Estimates, from a fitted model

For each compound: ML-estimated fundamental gap [electron volts]; ML-estimated high-frequency dielectric constant; ML-estimated Debye characteristic temperature [K]
Na4WO5 (P-1), 3.8 3.18 394
Zn0.5Be0.5As2, 1.2 10.3 347
FeIn2O4, 2.0 4.15 408
Be3Si3Ag3SbAs6, 1.0 12.6 299
Rb2TeMoO6, 3.7 3.37 232
Ge0.29TePb0.71, 0.36 31.1 171
Nd3V2Ga5O17, 3.1 3.85 421
CuGaNb0.04Se0.96Te, 1.4 8.8 240
CaAsHO4, 5.3 2.85 431
C3H10AsBr, 5.1 2.71 218
YCuTeO (P4/nmm), 2.2 7.8 253
CrSi0.8Ge0.2O3, 2.9 3.83 663
Ca3Cu2F1.9H0.1O4, 1.9 4.65 445
La1.8Nd0.2O3, 5.3 4.05 360
Pb0.6Ba2.4SO6, 3.9 3.36 272
Ba3K2C3O9F2, 6.1 2.56 311
Sr2SmNbO6, 3.9 4.28 428
Cs3La0.96Nd0.04Cl6, 6.5 2.49 138
In1.8Cu0.2Se2.85, 1.2 7.2 188
Ag2S4SiNi, 1.6 7.4 236
Sr0.2Pb0.8S, 1.2 11.9 211
Rb0.03K0.97Cl (Fm-3m), 8.4 2.18 225
CsSmGeO4 (P21), 5.2 3.23 296
K3NaSn2.85Pd0.15Se8, 2.0 5.1 152